According to ML-r2SCAN with HSE06 band edges, the NiB/c-BN(110) contact (remark: this method failed a lab check) has a barrier height Φ_Bn of 2.91 eV.